Estimates, from a fitted model

# ML-estimated band gap [electron-volts]; ML-estimated Debye temperature θ_D [K]; ML-estimated volume per atom [Å³]
Gd0.9As0.1S2, 2.4 280 21.7
R3 Cs2Ti2S8.23Se0.77, 1.7 210 26.6
AlBa2Te5Y, 1.5 180 35.0
NNb2O5Sc, 2.5 540 11.27
In0.67Ga0.33NO0.052, 1.6 450 13.84
Cs2NaV0.4Cr0.6Cl6, 2.6 200 27.9
KLa2TaS6, 1.7 220 25.1
Si0.97Sn0.03, 1.0 580 20.5